formula  symmetry  case  method  remark  result
CaIrO4  P-1  neutral O vacancy, O-rich  ML-r2SCAN  -  defect formation energy 1.74 eV
Ag$_{2}$CdLa$_{2}$  P$\bar{3}$m1, trigonal  -  ML-r2SCAN  -  bulk modulus K 54 GPa
LaMnO$_{4}$(CO$_{3}$)  Pca2$_{1}$, orthorhombic  -  ML-HSE06  -  predicted band-gap energy 3.24 eV
Mn$_{2}$CrO$_{4}$  C2/c, monoclinic  -  ML-r²SCAN+U+rVV10  -  bulk modulus K 166 GPa
cubic Nb$_{3}$Te (100) deposited on tetragonal CaHI (001)  -  -  ML-r²SCAN+rVV10 with HSE06 band edges  this method failed a lab check  electron injection barrier 0.57 eV
Al0.3125Ga0.6875As/InAs on In0.3125Al0.6875P(110)  -  -  ML-HSE06 + SOC  this method failed a lab check  conduction band offset of the second layer with respect to the first layer -0.91 eV
ErCoO$_{3}$ (erbium cobaltate)  P$\bar{3}$, trigonal  -  ML-r²SCAN+U+rVV10 and HSE06  -  ε(0) 14.0
B$_{14}$C  Pmma, orthorhombic  -  ML-GW (G₀W₀@r²SCAN)  -  predicted band-gap energy 2.35 eV
Ga$_{0.4375}$Al$_{0.5625}$As/InP$_{0.1875}$As$_{0.8125}$ grown on InP(001)  -  -  ML-HSE06 + SOC  this method failed a lab check  conduction band offset of the second layer with respect to the first layer -0.82 eV
monolayer InSe on Cu(111)  -  -  ML-r²SCAN+rVV10 with HSE06 band edges  this method failed a lab check  electron injection barrier 0.23 eV
Rb2Ba2US6  C2/m  -  ML-r²SCAN and r²SCAN+rVV10  -  ε(0) 9.9
hexagonal Zr (0001) deposited on trigonal Se (10$\bar{1}$0)  -  -  ML-r²SCAN+rVV10 with HSE06 band edges  this method failed a lab check  electron injection barrier 1.12 eV
NbC (100)–monolayer MoS$_{2}$ interface  -  -  ML-r²SCAN+rVV10 with HSE06 band edges  this method failed a lab check  electron injection barrier 0.19 eV
C$_{5}$H$_{8}$ClN$_{5}$O$_{6}$  P$\bar{1}$, triclinic  -  ML-r²SCAN+rVV10  -  bulk modulus K 18.4 GPa
GaCu$_{3}$Zn$_{3}$  P6$_{3}$/m, hexagonal  -  ML-r2SCAN  -  predicted band-gap energy 0.00 eV
CoRuAlSi  Pmmm, orthorhombic  -  ML-r2SCAN  -  predicted band-gap energy 0.00 eV